These calculated values have been blurred a little, so none is exact

Within approximate HSE06, a nearest-neighbor pair of Y substituting for Hf and a Nb atom occupying a Hf site in baddeleyite-type HfO2 is found to have a binding energy (positive if they attract) (between neutral defects) of 4.27 eV.
Mg on Ga's site next to Sn on Ga's site in β-Ga2O3 was studied in approximate HSE06, where its binding energy, neutral complex from neutral partners equals 4.02 eV.
Within approximate HSE06, one Si atom in place of a host C atom and substitutional Ti on the Si site side by side in 4H-SiC is found to have a thermodynamic charge transition level (+3/+1) from the valence band of 0.19 eV.
Within approximate HSE06, a vacancy on the Al site beside Ca substituting for Al in α-Al2O3 (remark: Ca_Al–v_Al(0) can rearrange into a lower defect; Ca_Al–v_Al(-1) can rearrange into a lower defect; Ca_Al–v_Al can rearrange into a lower defect) is found to have a transition level for 0/-1 relative to the VBM of 1.51 eV.
Scandium substituting for gallium paired with a vacant nitrogen site in wurtzite GaN (space group P63mc) was studied in approximate HSE06, where its neutral binding energy equals 0.4 eV.
A vacant zirconium site beside tantalum substituting for hafnium in Hf0.5Zr0.5O2 in hafnia's polar orthorhombic form, with Hf and Zr in alternate (001) planes was studied in approximate HSE06 (remark: Ta_Hf–v_Zr(+1) can rearrange into a lower defect; the host may rearrange around Ta_Hf–v_Zr(+1); the host may rearrange around Ta_Hf–v_Zr(0); Ta_Hf–v_Zr can rearrange into a lower defect), where its location of ε(+1/0) above the valence band edge equals 1.55 eV.
The nearest-neighbour pair of Zr occupying one Si site and a single Sn atom replacing Si in α-quartz SiO2 was studied in approximate HSE06, where its binding energy (positive if they attract) (Sn_Si(0) + Zr_Si(0) + h⁺ → Sn_Si–Zr_Si(+1)) equals 0.25 eV.
Within approximate HSE06, the H interstitial next to an extra F atom between lattice sites in diamond cubic Si (space group Fd-3m) is found to have a binding energy (positive if they attract) (between neutral defects) of 2.35 eV.
Within approximate HSE06, a nearest-neighbor pair of a Hf_Zr substitution and Ge replacing a Zr atom in monoclinic ZrO2 is found to have a reaction energy gain for Ge_Zr(0) + Hf_Zr(0) → Ge_Zr–Hf_Zr(0) of 0.27 eV.
Ge atom at an interstitial site in the +2 charge state in WSe2 (space group P63/mmc) (bulk 2H) was studied in approximate r2SCAN (remark: r2SCAN's barrier changed by -0.14 eV from the smaller supercell to the larger, so it may not be converged in the cell's size), where its long-range migration barrier (within the (0 0 1) plane) equals 1.34 eV.
Within approximate HSE06, substitutional Ga on the Al site as a nearest neighbour of C on the N sublattice in wurtzite AlN (remark: C_N–Ga_Al(+5) may not be converged; C_N(+5) may not be converged) is found to have a binding energy (positive if they attract) (Fermi level at the valence band's top) of 1.2 eV.